# A fitted model's guesses for possibly hypothetical materials

With ML-r²SCAN, we obtain for Y3BiP2 [P63/mmc] an estimated electronic band gap of 0.0 eV.
With ML-r2SCAN+rVV10, we obtain for PH9C3Se4O14 [Ibca] an estimated electronic band gap of 3.9 eV.